Rough figures, taken from calculations and perturbed at random

Formula, Symmetry, Case, Method, Remark, Result
wurtzite GaN, P63mc, Fe replacing a Ga atom beside B replacing a Ga atom, approximate HSE06, -, energy released by the reaction B_Ga(0) + Fe_Ga(0) → B_Ga–Fe_Ga(0) 0.39 eV
"Hf0.5Zr0.5O2 in hafnia's polar orthorhombic form, with Hf and Zr in alternate (001) planes", -, first-neighbour pair formed by a single Ti atom replacing Hf and substitutional Sr on the Hf site, approximate HSE06, the host may rearrange around Sr_Hf–Ti_Hf(0), ε(0/-2) referenced to the valence band edge 1.49 eV
rhombohedral LaAlO3, -, oxygen vacancy paired with the oxygen vacancy, approximate HSE06, -, transition level for +1/0 relative to the VBM 3.35 eV
diamond cubic Si, Fd-3m, nearest-neighbor pair of an O atom at an interstitial site and S replacing a Si atom, approximate HSE06, -, binding energy for S_Si(0) + O_i(0) → S_Si–O_i(0) 0.96 eV
cuprite Cu2O, -, 1NN complex of Cl at a site normally held by O with a single Cl atom replacing O, approximate HSE06, -, binding energy of the complex formed via Cl_O(0) + Cl_O(+1) → Cl_O–Cl_O(+1) 0.55 eV
bixbyite In2O3, -, single Zn atom replacing In and the F_O substitutional defect side by side, approximate HSE06, -, stabilization energy of the pair in F_O(+1) + Zn_In(0) → F_O–Zn_In(+1) 0.12 eV
quartz-type GeO2, -, "interstitially diffusing Ta, q = +5", approximate HSE06, "r2SCAN's barrier changed by +0.38 eV from the smaller supercell to the larger, so it may not be converged in the cell's size", migration barrier (in all three dimensions) 2.59 eV
rutile SnO2, P42/mnm, complex of the Nb-on-Sn substitution and In at a site normally held by Sn at nearest-neighbour separation, approximate HSE06, -, binding energy for all-neutral constituents 3.77 eV
rock-salt MgO, -, nearest-neighbour configuration of one N atom in place of a host O atom and Sc substituting for Mg, approximate HSE06, -, binding energy (positive if they attract) (between neutral defects) 5.1 eV
4H-SiC, P63mc, "Sc on Si's site next to vanadium (V, which isn't a vacancy) on Si's site", approximate HSE06, -, "binding energy E_b (E_F at the VBM, positive if bound) 0.18 eV"
bulk hexagonal BN, -, C substituting for N as a nearest neighbour of substitutional C on the N site, approximate HSE06, -, "complex binding energy, C_N(0) + C_N(+1) → C_N–C_N(+1) 0.23 eV"
SiO2, P3221, "Ge migration by the interstitial mechanism, α-quartz, charge +2", approximate HSE06, -, migration enthalpy (along [0 0 1]) 0.32 eV
wurtzite AlN, P63mc, vacant N site with the Sc-on-Al substitution as its nearest neighbour, approximate HSE06, -, binding energy of the pair in charge state 0 0.66 eV
zinc-blende ZnTe, -, "mobile interstitial Zr in the +2 charge state, unpaired electrons: 2", approximate r2SCAN, "The search reached its limit of time before it had tried every likely hop, so a lower path is likelier than usual; If the spin changes on the way, to 0 unpaired electrons, the barrier in r2SCAN could be as low as 1.25 eV", long-range migration barrier (in all three dimensions) 1.94 eV
InP, F-43m, "Mn atom at an interstitial site in the +2 charge state, zinc-blende, unpaired electrons: 5", approximate r2SCAN, -, migration barrier (in all three dimensions) 0.89 eV
Si2N2O, Cmc21, "Ge migration by the interstitial mechanism, orthorhombic, charge +2", approximate r2SCAN, -, migration barrier (along [0 0 1]) 0.78 eV
β-Si3N4, -, nearest-neighbor pair of Si replacing a N atom and Hf at a Si site, approximate HSE06, -, binding energy (positive if they attract) (Hf_Si(-1) + Si_N(-1) → Hf_Si–Si_N(-2)) -0.14 eV
α-Al2O3, R-3c, interstitial H and the H interstitial on neighbouring sites, approximate HSE06, -, stabilization energy of the pair in H_i(+1) + H_i(+1) → H_i–H_i(+2) 0.43 eV
tetragonal SrTiO3, -, F on O's site next to Nb on Ti's site, approximate HSE06, "sensitive to the host's soft mode; the perfect host can distort, which the reference lacks", energy released by the reaction F_O(+1) + Nb_Ti(+1) → F_O–Nb_Ti(+2) -0.19 eV
CuAu-I ordered InGaAs2, -, "nearest-neighbour pair of the Be-on-Ga substitution and Zn at a site normally held by Ga, an ordered alloy", approximate HSE06, -, binding energy (positive if they attract) (between neutral defects) -0.17 eV
polar orthorhombic HfO2, -, O_i defect adjacent to one O atom in an interstitial position, approximate HSE06, O_i–O_i(-4) may not be converged, ε(-2/-4) referenced to the valence band edge 2.5 eV
bixbyite Sc2O3, -, Zn_i in the 0 charge state, approximate r2SCAN, -, migration barrier (in all three dimensions) 0.94 eV
Ge, Fd-3m, "interstitial Ta atoms, q = +1, diamond-cubic, unpaired electrons: 2", approximate HSE06, -, kinetic barrier to long-range diffusion (in all three dimensions) 1.16 eV
WSe2, P63/mmc, "mobile interstitial Al [+1], bulk 2H", approximate r2SCAN, -, energy barrier for diffusion (excluding formation) (within the (0 0 1) plane) 1.26 eV
monoclinic ZrO2, -, Ca_Zr-Sc_Zr complex, approximate HSE06, the host may rearrange around Ca_Zr–Sc_Zr(-1); the host may rearrange around Ca_Zr(0), energy gain upon Ca_Zr(0) + Sc_Zr(-1) → Ca_Zr–Sc_Zr(-1) 0.36 eV
bulk 2H-WS2, -, V_W-H_i pair, approximate HSE06, -, location of ε(0/-1) above the valence band edge -0.04 eV
SiGe, -, "interstitial Ru atoms [0], ordered zinc-blende, unpaired electrons: 2", approximate r2SCAN, "The search reached its limit of time before it had tried every likely hop, so a lower path is likelier than usual", hopping barrier for long-range diffusion (in all three dimensions) 0.46 eV
bulk 2H-MoS2, -, S vacancy immediately neighbouring the Ti-on-Mo substitution, approximate HSE06, -, pair binding energy (Ti_Mo(-2) + v_S(0) → Ti_Mo–v_S(-2)) 0.4 eV
litharge-type SnO, -, nearest-neighbour pair of the K-on-Sn substitution and substitutional F on the O site, approximate HSE06, -, Fermi-level-dependent binding energy at the valence band's top 0.58 eV
diamond, -, N_C substitutional defect as a nearest neighbour of an extra C atom between lattice sites, approximate HSE06, -, binding energy of the pair in charge state -1 5.96 eV
hexagonal La2O3, -, substitutional Al on the La sublattice next to the La vacancy, approximate HSE06, the host may rearrange around Al_La–v_La(0); Al_La–v_La can rearrange into a lower defect; the host may rearrange around v_La(0), neutral binding energy 0.58 eV
α-BeO, -, complex of F at an O site and F on the O site, approximate HSE06, -, (0/-2) level measured from the valence band maximum 8.08 eV